Learned estimates of DFT results for known or invented materials.

The (10-2) surface of RuZr3O8 in P-1 (from the bulk band edges) was studied in ML-HSE06, where its ionization potential (IP) equals 6.3 eV.
a (110)-oriented HfLaSbO5 surface in P21/c (from the bulk band edges) was studied in ML-r2SCAN, where its ionization potential (IP) equals 5.7 eV.
Within ML-r2SCAN, a (001)-oriented Ta3LaO9 surface in P21/m (from the bulk band edges) is found to have an ionization potential (IP) of 6.5 eV.
The (01-12) surface of Ca3MoO6 in R3 (from the bulk band edges) was studied in ML-HSE06, where its ionization potential (IP) equals 5.9 eV.
Within ML-HSE06, a (100)-oriented Zn4MgTe5 surface in I-4m2 (from the bulk band edges) is found to have an ionization potential (IP) of 5.8 eV.
The (001) surface of VPO4 in Cmcm (from the bulk band edges) was studied in ML-HSE06, where its ionization potential (IP) equals 6.1 eV.
The (010) surface of Sc2Sn2O5 in Pcca (from the bulk band edges) was studied in ML-r2SCAN, where its ionization potential (IP) equals 5.0 eV.
Within ML-r2SCAN, a (001)-oriented NaF2 surface in Pbca (from the bulk band edges) is found to have an ionization potential (IP) of 8.2 eV.